# Approximate values from a learned model for materials that may not exist (not simulated directly)

compound, symmetry, functional, colour CIELAB (L*)
Y-Ti-Au compound Y2TiAu6, "C2/m, no. 12", ML-DFT (r2SCAN), 76
FeGe3Pd9Ta5, "P4/mmm, no. 123", ML-DFT (r2SCAN), 79
La3Mg3VSb7 (lanthanum magnesium vanadium antimonide), "Pnma, no. 62", ML-DFT (r2SCAN), 72
TiMnCoSc, Pmmm, ML-DFT (r2SCAN), 75
NiGa3O3 (nickel gallium oxide), "Cm, no. 8", ML-DFT (r2SCAN), 62
YNiRu2C (yttrium nickel ruthenium carbide), "P4/mmm, no. 123", ML-DFT (r2SCAN), 77
AlMg8PtSn6Sr, "P-3m1, no. 164", ML-DFT (r2SCAN), 79
Cu3Sc3Ta2W6Y3, "R-3m, no. 166", ML-DFT (r2SCAN), 80